According to ML-r²SCAN+rVV10 with HSE06 band edges, the Ta2Se/1L-α-In2Se3 (octahedral In down) junction (remark: this method failed a lab check) has an electron barrier of -0.44 eV.
At the ML-r2SCAN meta-GGA level, Ti3NbC2As2 [P3m1, #156] shows a shear modulus of 109 GPa.
According to ML-r2SCAN meta-GGA, SrCu6Sb2 [P4/mmm, #123] has a shear modulus of 23.3 GPa.
At the ML-r2SCAN meta-GGA level, Sr6MgPd [Amm2, #38] shows an energy of formation of -0.15 eV/atom.
At the ML-r²SCAN+rVV10 level, a HfO2 (001) [Pbca]/tetragonal CdZnTe2 (100) [zincblende (110)] stack (remark: this method failed a lab check) shows a work of separation of 0.55 J/m².
At the ML-r²SCAN+rVV10 level, the (001) surface of Sr4Rh [Cmmm] shows a work function of 2.65 eV.
At the ML-HSE06 + spin-orbit coupling level, In0.1875Al0.6875Ga0.125As/AlAs0.5Sb0.5 on GaAs(001) (remark: this method failed a lab check) shows a hole barrier from the first layer into the second of -0.55 eV.
According to ML-r2SCAN meta-GGA, an isolated V impurity in Ru (ruthenium) [P6_3/mmc, #194] has a heat of solution from its element of -0.66 eV.
At the ML-r²SCAN+rVV10 level, a trigonal Si3N4 (10-10)/monoclinic MoO2 (100) stack, fit 3 (remark: this method failed a lab check) shows a work of separation of 2.47 J/m².
According to ML-r²SCAN+rVV10 with HSE06 band edges, cubic C (110) covered by cubic MgTe2 (100), fit 2 has a valence offset (film less substrate) of 0.89 eV.
According to ML-r2SCAN meta-GGA, SrPdGeN [P4/nmm, #129] has a bulk modulus of 98 GPa.
At the ML-r²SCAN+rVV10 with HSE06 band edges level, tetragonal MgH2 (110) covered by orthorhombic Ag2GeO3 (001) shows a valence offset (film less substrate) of 1.00 eV.